double perovskite LiLa2OsO6 by ML-hybrid DFT (HSE06) -> electronic permittivity 4.7